Neural-network predictions for possibly hypothetical materials (not first-principles results)

With ML-r2SCAN, we obtain for Cu3InTe4 (space group I-42m) a predicted energy band gap of 0.0 eV.

With ML-r2SCAN, we obtain for YbRu2As2 (space group I4/mmm) a predicted energy band gap of 0.0 eV.